Neural-network predictions for possibly hypothetical materials (not simulated directly).

When the Cr (110)/ThO2 (111) (fluorite structure) interface is calculated with ML-r2SCAN+rVV10 (remark: this method failed a lab check), the work of separation is 1.63 J/m².
We ran ML-r2SCAN+rVV10 on the RuAl (110)/SiO2 (111) (α-cristobalite structure) interface (remark: this method failed a lab check) and found that its work of separation is 0.85 J/m².
We ran ML-r2SCAN+rVV10 on the CuZn (110)/CaO (110) (rock salt structure) interface (remark: this method failed a lab check) and found that its work of separation is 1.51 J/m².
We ran ML-r2SCAN+rVV10 on TiAl(101) on LaInO3(001) (orthorhombic perovskite structure) (remark: this method failed a lab check) and found that its work of separation is 2.79 J/m².
We ran ML-r2SCAN+rVV10 on Au(111) on LaAlO3(11−20) (rhombohedral perovskite structure) (remark: this method failed a lab check) and found that its work of separation is 0.83 J/m².
When Pb(001) on Sr-ended SrZrO3(101) (orthorhombic perovskite structure) is calculated with ML-r2SCAN+rVV10 (remark: this method failed a lab check), the work of separation is 0.53 J/m².
When the Mo (110)/ReO3 (110) (rhenium trioxide structure) interface is calculated with ML-r2SCAN+rVV10 (remark: this method failed a lab check), the work of separation is 2.85 J/m².
We ran ML-r2SCAN+rVV10 on Y(0001) on Ti-ended Ti2AlN(0001) (211 MAX structure) (remark: this method failed a lab check) and found that its work of separation is 3.23 J/m².
When the Ga (010)/Mo2N (100) (anti-anatase structure) interface is calculated with ML-r2SCAN+rVV10 (remark: this method failed a lab check), the work of separation is 2.50 J/m².
We ran ML-r2SCAN+rVV10 on the Ag (001)/IrSi (010) (MnP structure) interface (remark: this method failed a lab check) and found that its work of separation is 2.50 J/m².
When Au(111) on Ti-ended Ti2SnC(0001) (211 MAX structure) is calculated with ML-r2SCAN+rVV10 (remark: this method failed a lab check), the work of separation is 4.35 J/m².
When the TiAl (101)/BaSO4 (001) (baryte structure) interface is calculated with ML-r2SCAN+rVV10 (remark: this method failed a lab check), the work of separation is 0.58 J/m².